Compound; Space group; Method; Estimated E_g [eV]
triclinic CuTaF8; P-1, no. 2; ML-HSE; 3.57
Ga2As5; Cc; ML-HSE; 1.12
MgZrN2; I41/amd; ML-HSE; 1.51
NaAlO2; R-3m; ML-G0W0 with spin-orbit coupling; 8.64
triclinic CsBeAgTeS2; P1, no. 1; ML-HSE; 1.80
Li6VO5I; P-3m1; ML-HSE; 2.92
orthorhombic Mg3YN3; Pnma, no. 62; ML-HSEsol; 2.73
triclinic C4H4FCuN2Te; P-1, no. 2; ML-HSE; 1.95